## Sr3Cu2O4F2 (I4/mmm)
ML-r2SCAN results
hole mass: 0.50 m_e

## Mo2S3O15 (R-3c)
ML-r2SCAN results
shear modulus: 20.4 GPa

## amorphous Si50Sc39La11 oxynitride with 10% N
ML-r2SCAN results
remark: a learned potential made the glass
formation energy: -3.11 eV/atom

## Y2Rh5As2 (P4/mmm)
ML-r2SCAN results
bulk modulus: 156 GPa

## bcc Ta (110) contact to hexagonal SrCuAs (0001)
ML-r2SCAN+rVV10 with HSE06 band edges results
remark: this method failed a lab check
electron barrier: 0.81 eV

## Sr3Co3(TeO6)(PO4)2 (P321)
ML-r2SCAN+U and HSE06 results
electronic permittivity: 3.03

## PbSnS3 (Amm2)
ML-r2SCAN results
electronic permittivity by r2SCAN: 7.99

## AcAm2Ti45N24 (P4mm)
ML-r2SCAN results
estimated band gap: 0.00 eV

## β-PbF2 (110)/cubic LaS (100)
ML-r2SCAN+rVV10 results
remark: this method failed a lab check
work of separation: 1.59 J/m²

## Sc2ZnO4 (C2/m), (010) facet, from the bulk band edges
ML-HSE06 results
ionization potential: 6.47 eV

## LiGaGe2As4 (I-42m)
ML-r2SCAN results
bulk modulus: 59 GPa

## amorphous Hf75Ge14Te11 oxide
ML-r2SCAN+rVV10 results
remark: a learned potential made the glass
Young's modulus: 119 GPa